Predictions of a model fitted to DFT for materials that may not exist

Q: What does ML-DFT (r2SCAN) give for FrCaVO4 [P21]?
A: The hydrostatic bulk modulus is 36 GPa.

Q: What does ML-DFT (r2SCAN) give for LaMgO3 [Ama2]?
A: The longitudinal wave velocity is 6.13 km/s.

Q: What does ML-DFT (r2SCAN) give for GaYCuAg [P4mm]?
A: The reflectivity (633 nm) is 59.8 %.

Q: What does ML-r2SCAN shifted to the HSE06 gap give for SrPdAs2O7 [P21212]?
A: The predicted optical absorption onset relative to E_g is 0.324 eV.